Estimates for ideal, clean interfaces

1. InSe (0001) [P-6m2] covered by rhombohedral Sb2TeSe2 (0001): ML-predicted r2SCAN+rVV10 W_sep 0.28 J/m^2